Approximate values: calculated results with some random noise added.

Density functional theory with approximate HSE06 hybrid DFT puts the segregation energy (from the interior of In0.5Al0.5P) for Fe replacing Al, Ga or In at the interface of In₀.₅Al₀.₅P grown on (001) In₀.₅Ga₀.₅P (at a coverage of 1.55 × 10¹⁴ atoms cm⁻²) at 0.0 eV.
Q: What is the approximate r2SCAN meta-GGA segregation energy (from the interior of Al0.25Ga0.75As) for the Al₀.₂₅Ga₀.₇₅As/GaAs(001) heterojunction with an interfacial Se_As defect (at a coverage of 1.56 × 10¹⁴ atoms cm⁻²)? A: about 0.03 eV.
With approximate r2SCAN meta-GGA, the segregation energy (from the interior of GaAs) for boron sitting on aluminum or gallium sites where the Al₀.₂₅Ga₀.₇₅As layer meets the underlying GaAs(001) (at a coverage of 0.78 × 10¹⁴ atoms cm⁻²) is -0.03 eV.
The segregation energy (from the interior of AlAs) for AlAs on GaAs(001) with Cu incorporated interstitially at the interface (at a coverage of 1.56 × 10¹⁴ atoms cm⁻²), according to approximate r2SCAN meta-GGA, is about 0.00 eV.
The approximate r2SCAN meta-GGA result for the segregation energy (from the interior of Al0.25Ga0.75N) of manganese sitting on aluminum or gallium sites where the Al₀.₂₅Ga₀.₇₅N layer meets the underlying GaN(0001) (at a coverage of 2.85 × 10¹⁴ atoms cm⁻²) is 0.0 eV.
With exchange and correlation described by approximate r2SCAN meta-GGA, the segregation energy (from the interior of Si0.5Ge0.5) for magnesium substituted for germanium or silicon at the interface of Si₀.₅Ge₀.₅ grown on Si(111) (at a coverage of 1.95 × 10¹⁴ atoms cm⁻²) (remark: the alloy is an ordered stand-in) is about 0.10 eV.
With exchange and correlation described by approximate r2SCAN meta-GGA, the segregation energy (from the interior of GaAs) for aluminum sitting on gallium or indium sites where the In₀.₅Ga₀.₅P layer meets the underlying GaAs(001) (at a coverage of 0.78 × 10¹⁴ atoms cm⁻²) is -0.15 eV.
In this work, the segregation energy (from the interior of Ge) for Cl as an interstitial at the interface of Ge on Si(001) (0.84×10¹⁴ per cm²) (remark: another sort of site lies lower) at the approximate r2SCAN meta-GGA level is -0.26 eV.
If approximate r2SCAN meta-GGA is used for arsenic substituted for germanium or silicon at the interface of Si₀.₅Ge₀.₅ grown on Si(111) (at a coverage of 0.65 × 10¹⁴ atoms cm⁻²) (remark: the alloy is an ordered stand-in), the resulting segregation energy (from the interior of Si0.5Ge0.5) is -0.04 eV.
Checked the approximate r2SCAN meta-GGA segregation energy (from the interior of Ge) for substitutional As on Ge or Si sites at the Si₀.₅Ge₀.₅/Ge(001) interface (at a coverage of 0.78 × 10¹⁴ atoms cm⁻²) (remark: the alloy is an ordered stand-in) and got about -0.01 eV.
Within approximate HSE06 hybrid DFT, the segregation energy (from the interior of In0.25Ga0.75N) for aluminum sitting on gallium or indium sites where the In₀.₂₅Ga₀.₇₅N layer meets the underlying GaN(0001) (at a coverage of 2.85 × 10¹⁴ atoms cm⁻²) comes to about -0.03 eV.
Estimated segregation energy (from the interior of Si0.25Ge0.75) for the O interstitial at the interface between the Ge layer and the underlying Si₀.₂₅Ge₀.₇₅(001) (at a coverage of 1.59 × 10¹⁴ atoms cm⁻²) (remark: the alloy is an ordered stand-in) (approximate HSE06 hybrid DFT): about 0.00 eV.
With the approximate r2SCAN meta-GGA functional, the segregation energy (from the interior of Si0.75Ge0.25) for Cu in an interfacial interstitial site of the Si₀.₇₅Ge₀.₂₅/Si(110) heterostructure (at a coverage of 1.19 × 10¹⁴ atoms cm⁻²) (remark: the alloy is an ordered stand-in) works out to -0.09 eV.
